Surrogate-model predictions

formula  method  remark  interfacial work of separation [J/m^2]
CsCl-type YbIn(111) on rhombohedral Bi2Se3(0001)  ML-estimated r2SCAN+rVV10  this method failed a lab check: work of separation  0.98
CsCl-type TlCl(110) on tetragonal Cu2CdSnS4(001)  ML-estimated r2SCAN+rVV10  -  0.46
trigonal Ta2C(01-11) on hexagonal Nb2AlC(0001)  ML-estimated r2SCAN+rVV10  -  5.15
fcc Au(111) on c-BN(111)A  ML-estimated r2SCAN+rVV10  this method failed a lab check: work of separation  1.77
tetragonal Hf2Ge(211) on hexagonal TiB2(10-12)  ML-estimated r2SCAN+rVV10  -  4.33
tetragonal CuAu(001) on fcc Au(110)  ML-estimated r2SCAN+rVV10  -  3.29
Ru(0001)/YF3(010) (β-YF3 type) stack  ML-estimated r2SCAN+rVV10  this method failed a lab check: a work of adhesion's change between two substrates  0.43
tetragonal RbAlF4(100) on 4H SiC(0001)A  ML-estimated r2SCAN+rVV10  -  1.38
Pmc21 AlGaN2(110) [wurtzite (10-10)] on Fddd Ag2SeO4(001)  ML-estimated r2SCAN+rVV10  -  2.09
fcc Pb(110) on cubic NaBr(100)  ML-estimated r2SCAN+rVV10  this method failed a lab check: work of separation  0.25
cubic LaRh2(100) on hexagonal Mg(10-10)  ML-estimated r2SCAN+rVV10  -  2.45
Fd-3m ScNi2(110) on Fm-3m KBr(100)  ML-estimated r2SCAN+rVV10  this method failed a lab check: work of separation  0.65
cubic Ir(110) on hexagonal ScTe(10-13)  ML-estimated r2SCAN+rVV10  -  3.93
hexagonal Ru2B3(10-12) on tetragonal BaWO4(101)  ML-estimated r2SCAN+rVV10  this method failed a lab check: work of separation  1.15
Pnma CoB(001) on C2/c LiTa3O8(010)  ML-estimated r2SCAN+rVV10  this method failed a lab check: work of separation  1.8
cubic Rb2TeCl6(110) on cubic Tl2PtCl6(110)  ML-estimated r2SCAN+rVV10  -  0.35
Ba(110)/Ti-terminated TiB2(0001) (aluminium diboride type) stack  ML-estimated r2SCAN+rVV10  this method has passed no lab check, and failed one on pairs that react  1.98
Fdd2 Y3Ge5(001) on I4/mmm WSi2(101)  ML-estimated r2SCAN+rVV10  -  2.16
fcc Al(110) on A-type Nd2O3(0001)  ML-estimated r2SCAN+rVV10  this method failed a lab check: work of separation  1.12
P63/mmc Tm(0001) on Pnma GaO2H(100)  ML-estimated r2SCAN+rVV10  this method failed a lab check: work of separation  2.73
C15 YPt2(110) on C15 LuIr2(110)  ML-estimated r2SCAN+rVV10  -  4.63
P63mc MoN(10-11) on Cmcm Ta3N5(001)  ML-estimated r2SCAN+rVV10  this method failed a lab check: work of separation  3.62
hexagonal VP(10-10) on fcc Al(110)  ML-estimated r2SCAN+rVV10  -  2.11
P63/mmc Zn(0001) on Cmcm YGe3(010)  ML-estimated r2SCAN+rVV10  -  1.93